Ca2Au3In4Ge2 (Cmmm, no. 65) was studied in ML-r2SCAN meta-GGA, where its reflection dip wavelength λ_dip equals 578 nm.